Ir₆SbZn₉Zr₃ (P4̄); ML-r2SCAN meta-GGA; bulk modulus 164 GPa
Pd₃Rb₂S₄ (Fmmm); ML-r2SCAN+rVV10; mean electron mass 1.13 electron masses
Ga₆Mn₆Sc (Immm); ML-r2SCAN meta-GGA; bulk modulus 84 GPa
GeH₃O₇SSm (P4₁); ML-r2SCAN+rVV10; mean electron mass 0.77 electron masses
Hf₆Ni₁₂Pt₂Ta₃Zn₄ (P4mm); ML-r2SCAN meta-GGA; bulk modulus 183 GPa
NiS₄Se (Cmcm), neutral nickel vacancy, μ_Ni at the Ni-rich limit; ML-r2SCAN meta-GGA; defect formation energy 1.83 eV
Al3Ca on amorphous Al2O3; ML-r2SCAN meta-GGA (remark: a learned potential made the glass; this method failed a lab check); effective work function 3.38 eV
Rb2AgSbTe3 (P63mc), interstitial Te; ML-DD-RSH-CAM (remark: further charges may be stable); transition level above valence band (+1/0) 0.32 eV
MgCaSn2As4 (I-4), Sb on Sn's site; ML-r2SCAN+rVV10 with HSE06 band edges (remark: further charges may be stable); transition level above valence band (+1/0) 1.06 eV
CuGe₃Pr₂ (Fmmm); ML-r2SCAN meta-GGA; resistivity at 300 K 46.0 μΩ cm
AsBTi₂ (Cmcm); ML-r2SCAN meta-GGA; predicted band gap 0.00 eV
SrGe3Br8 (R-3m); ML-r2SCAN+rVV10; hole mass 1.89 m_e
NaNbO₂ (P6₃/mmc); ML-r2SCAN meta-GGA; electronic permittivity 7.96
RuAl(110) bonded to wolframite-type ZnWO₄(010); ML-r2SCAN+rVV10 (remark: this method failed a lab check); work of separation 1.14 J/m²
Ni₂Sn₂Y₃ (Immm); ML-r2SCAN meta-GGA; bulk modulus 79 GPa
potassium tetraperoxochromate(V) (I4̄2m); ML-HSE06 hybrid DFT; predicted band gap 3.86 eV
hexagonal Zn(0001)/cubic Li₂S(111) stack; ML-r2SCAN+rVV10 with HSE06 band edges (remark: this method failed a lab check); electron barrier 1.97 eV
BaSi₃ on top of Al₂O₃; ML-r2SCAN meta-GGA (remark: a learned potential made the glass; this method failed a lab check); effective work function 3.35 eV
a-Ge₆Sb₁₁Se₈₃; ML-r2SCAN+rVV10 (remark: a learned potential made the glass); density 4.50 g/cm³
MoN on AlGaAs₂(110); ML-r2SCAN meta-GGA; interface energy -2.41 J/m²
As₂GeIn₄S (I4̄); ML-r2SCAN+rVV10; hole mass 0.54 m_e
PRbSn (P3̄m1); ML-r2SCAN+rVV10; bulk modulus 32.0 GPa
Fe₃Mn₆MoTa₄W₂ (Cmm2); ML-r2SCAN meta-GGA (remark: without LO-TO splitting); top optical phonon 357 cm⁻¹
As₂BiPb (111) (P4mm); ML-DFT (PBEsol); surface energy 0.34 J/m²
Ag₂O₆Os (P4₂/mnm); ML-r2SCAN meta-GGA; shear modulus 31.4 GPa
rhombohedral CaCN₂(112̄0)/rhombohedral Bi₂Te₃(0001) heterostructure; ML-r2SCAN+rVV10 with HSE06 band edges; valence offset (film less substrate) -0.01 eV
scandium tantalate (P2/c), substitutional fluorine impurity at the oxygen site; an ML model of the study of a defect (r2SCAN, against HSE06's band edges) (remark: further charges may be stable); defect's formation energy in mid-gap, under the growth that favours it -0.87 eV
ZnInYO4 (Cmcm), neutral O vacancy, O-rich; ML-r2SCAN meta-GGA; defect formation energy 4.32 eV
monolayer MoSi2N4 on As(01-12); ML-r2SCAN+rVV10; unrelaxed work of separation 0.32 J/m²
amorphous Si16Sb18S66; ML-r2SCAN with HSE06's shift (remark: a learned potential made the glass; this method failed a lab check); predicted Tauc gap 2.23 eV
GaAs0.75Sb0.25/ZnS0.3125Se0.5Te0.1875 on In0.75Al0.25P(001); ML-HSE06+SOC (remark: this method failed a lab check); electron barrier from the first layer into the second 0.25 eV
a-Ge₄₃Sb₁₈Se₃₉; ML-r2SCAN+rVV10 (remark: a learned potential made the glass); Young's modulus 33.9 GPa